Values estimated by a neural network for known or invented materials.

Q: What does ML-r²SCAN give for tetragonal La₅Pt₂As (I4/mcm)?
A: The plasma frequency is 2.12 eV.